Estimates for ideal, clean interfaces

Calculations on AlB₂(0001) (P6/mmm) grown on YSi(010) (Cmcm) with ML-r2SCAN+rVV10 yield a work of separation per unit area of 2.64 J/m2.
With ML-r2SCAN+rVV10, we obtain for I4/mcm Ta2Ni(211) on P63mc BeO(11-20) (remark: this method failed a lab check: work of separation) a work of separation per unit area of 1.29 J/m2.
With ML-r2SCAN+rVV10, we obtain for Ir₂Si(001) (Pnma) grown on Si₃N₄(101̄0) (P6₃/m) (remark: this method failed a lab check: work of separation) a work of separation per unit area of 2.64 J/m2.
With ML-r2SCAN+rVV10, we obtain for LaMg₃(110) (Fm3̄m) grown on PtIn₂(110) (Fm3̄m) a work of separation per unit area of 2.1 J/m2.
With ML-r2SCAN+rVV10, we obtain for Tl(0001) in contact with layered boron nitride-type BN(0001) (remark: this method failed its lab check) an interface separation energy of 0.36 J/m2.
Calculations on V₃B₄(001) (Immm) grown on Ta₂C(011̄1) (P3̄m1) with ML-r2SCAN+rVV10 yield a work of separation per unit area of 5.37 J/m2.
Calculations on Hf(0001) (P6₃/mmc) grown on LaRh(111) (Cmcm) with ML-r2SCAN+rVV10 yield a work of separation per unit area of 3.15 J/m2.
Calculations on TiW(111) (Fd3̄m) [bcc (111)] grown on ZnTe(111)A (F4̄3m) with ML-r2SCAN+rVV10 (remark: this method failed a lab check: work of separation) yield a work of separation per unit area of 2.74 J/m2.
Calculations on R-3c GaF3(10-14) on R-3m Al4C3(0001) with ML-r2SCAN+rVV10 yield a work of separation per unit area of 0.69 J/m2.
Calculations on P6/mmm ZrB2(11-20) on Pnma CaTiO3(010) with ML-r2SCAN+rVV10 (remark: this method failed a lab check: work of separation) yield a work of separation per unit area of 2.33 J/m2.
With ML-r2SCAN+rVV10, we obtain for Co(101̄1) (P6₃/mmc) grown on ZnPtF₆(011̄2) (R3̄) (remark: this method failed a lab check: work of separation) a work of separation per unit area of 0.97 J/m2.
Calculations on MoSe₂(0001) (P6₃/mmc) grown on Ga₄GeO₈(201̄) (C2/m) with ML-r2SCAN+rVV10 yield a work of separation per unit area of 0.3 J/m2.